Estimates, from a fitted model

For each compound: ML-estimated out-of-plane lattice constant [Å]; ML-estimated total thermal conductivity [W/(m K)]
Pb0.7Ti0.3Se2 [P-3m1], 8.0, 0.77
Bi₀.₂Na₀.₈Ti₀.₆Zr₀.₄O₃ [R3c, no. 161], 14.5, 1.74
NiPrSb [P6₃/mmc, no. 194], 8.4, 8.0
SrTb₂CF₂ [R3, no. 146], 12.8, 6.1
Sb₃.₁₆As₀.₈₄ [R3̄m, no. 166], 15.9, 7.4
Pr3Ge6N11 [P4bm], 6.3, 6.2
TbMn6Pb6 [P6/mmm], 7.5, 5.5
Sr₃CoLuSe₆ [R3̄c, no. 167], 11.3, 0.74
Cd₂Ni₃Ge [R3̄m, no. 166], 7.2, 39.9
KCuN₂ [P4/mmm, no. 123], 7.1, 3.37
LaZn₀.₄Au₀.₆Sb₂ [P4/nmm, no. 129], 13.3, 10.6
SrPIr₃ [P4/nmm, no. 129], 6.0, 11.1
Yb₂AlNi₂ [P4₂/mnm, no. 136], 4.67, 21.9
Na₃NbS₄ [P4̄2₁c, no. 114], 8.6, 1.24
Mn₂.₉₅Ga₀.₉Si₀.₁ [P6₃/mmc, no. 194], 4.80, 7.1
SmPt₂Si₁.₄P₀.₆ [P4/nmm, no. 129], 9.7, 16.1
CeCoIn [P6̄2m, no. 189], 3.93, 3.43
Y5Si1.1Ge1.9 [P63/mcm], 6.5, 1.66
EuGe₃Pd₂ [P6/mmm, no. 191], 5.3, 11.0
Mg(AlH)2 [P-3m1], 4.48, 25.5
CaH3CO3 [P63/m], 6.0, 1.91
BaPr₂CdO₅ [I4/mcm, no. 140], 10.9, 1.68
Sr₂CoCu₀.₉₄Pd₀.₀₆O₅.₈₉ [I4/m, no. 87], 8.2, 2.45
KMoO₄ [I4₁/a, no. 88], 12.1, 2.14
MnPt₂.₆₈Pd₂.₃₂P [P4/mmm, no. 123], 6.7, 19.8
BaZr₁₈Mn₃O₃₈ [R3̄, no. 148], 12.6, 2.83
Ba₆Li₂Mn₂Ru₂O₁₇ [P6₃/mmc, no. 194], 16.4, 1.43
FeMn₅NdSn₆ [P6/mmm, no. 191], 8.4, 6.0
TeS₂O₆ [P4₂/mnm, no. 136], 7.2, 2.16
Na₇F₃O₂ [I4/mmm, no. 139], 11.5, 4.43
Gd₀.₉₈Ho₀.₀₂ [P6₃/mmc, no. 194], 7.3, 6.9
BaGaGeCl [P3m1, no. 156], 8.6, 1.75